Surrogate-model predictions

compound	space group	case	method	result
Ge	-	F interstitial, q = +1, diamond-cubic	estimated r2SCAN	kinetic barrier to long-range diffusion 1.16 eV
ZnTe	-	interstitial Cd atom carrying total charge 0, zinc-blende	surrogate r2SCAN	migration barrier 0.71 eV
ZrO2	-	Sn(Zr) diffusing via V(Zr) with charge -4, tetragonal	ML-predicted r2SCAN	migration barrier 2.9 eV
CaF2	-	+2 state of the Zr interstitial, fluorite-type	ML-estimated r2SCAN	long-range migration barrier 2.43 eV
YOF	R-3m	migration of interstitial Na, rhombohedral, charge +1	estimated HSE06	migration enthalpy 1.7 eV
ZnO	P63mc	Zn-site Fe with an adjacent Zn vacancy, q = +1, wurtzite	ML-predicted r2SCAN	activation energy for migration 1.71 eV
rock-salt TaC	-	vacancy-mediated Zr_Ta (V_Ta partner)	estimated r2SCAN	migration enthalpy 5.14 eV
Si2N2O	Cmc21	Pt in interstitial configuration with charge +2, orthorhombic	ML-HSE06	activation energy for migration 0.88 eV
rutile SnO2	-	+5 state of N_int	estimated HSE06	kinetic barrier to long-range diffusion 1.14 eV
GaP	F-43m	Be migration by the interstitial mechanism, zinc-blende, charge +2	ML-r2SCAN	migration barrier 0.73 eV
HfO2	P21/c	+1 state of interstitially diffusing Bi, monoclinic	surrogate r2SCAN	activation energy for migration 2.1 eV
SiC	P63mc	Nb(i) in charge state 0, 4H	ML-predicted r2SCAN	kinetic barrier to long-range diffusion 2.35 eV
TiO2	I41/amd	interstitially diffusing Fe [+4], anatase	estimated r2SCAN	hopping barrier for long-range diffusion 0.99 eV
cuprite Cu2O	-	-1 state of the interstitial As atom	ML-predicted r2SCAN	energy barrier for diffusion (excluding formation) 0.66 eV
SiGe	F-43m	diffusing Sr interstitials in charge state +2, ordered zinc-blende	estimated r2SCAN	migration barrier 1.63 eV
ZrSiO4	-	S interstitial carrying total charge -2, zircon-type	estimated r2SCAN	rate-limiting migration barrier 0.43 eV
Al2O3	C2/m	P migration by the interstitial mechanism, θ-phase, charge +3	ML-predicted r2SCAN	rate-limiting migration barrier 1.86 eV
CdTe	F-43m	Nb migration by the vacancy mechanism, zinc-blende, on Cd's site, paired with a vacancy of Cd, charge -2	estimated HSE06	hopping barrier for long-range diffusion 1.5 eV
AlN	P63mc	vacancy-mediated Hf diffusion, wurtzite, on Al's site, paired with a vacancy of Al, charge -2	ML-estimated r2SCAN	energy barrier for diffusion (excluding formation) 2.69 eV
La2O3	-	mobile interstitial Mg in charge state 0, hexagonal	ML-r2SCAN	kinetic barrier to long-range diffusion 0.89 eV
TiSi2	-	Si-site Au with an adjacent Si vacancy, C54	ML-r2SCAN	rate-limiting migration barrier 1.25 eV
MgO	-	Ti on Mg moving with a neighbouring V_Mg in charge state -1, rock-salt	surrogate r2SCAN	migration enthalpy 2.71 eV
InGaZnO4	P2/m	+2 state of interstitial Ca, ordered crystalline	ML-predicted r2SCAN	energy barrier for diffusion (excluding formation) 1.18 eV
GaAs	F-43m	migration of interstitial tungsten, zinc-blende, charge +2	estimated r2SCAN	migration barrier 1.3 eV